Estimates, from a fitted model

# ML-estimated band gap [eV]; ML-estimated bulk modulus [gigapascals]
AlAgVSe4: 1.08, 30
NiS0.05Mo0.95O4: 1.94, 120
NdBiAl2O6 (Pnma): 3.80, 170
RbPbCl3: 3.19, 20
Hg4Cd0.8Mg0.2Ga2Te8: 0.81, 35
Bi0.46P1.54Se2.65S0.35: 1.60, 24
YPdSb0.92Bi0.08 (F-43m): 0.19, 90
La2Mg0.5Ni0.5CoO6: 1.00, 150